ML-r²SCAN gives Sr3La3Mg2Ag5Au4 (space group I4mm) a formation energy of -0.5 eV/atom.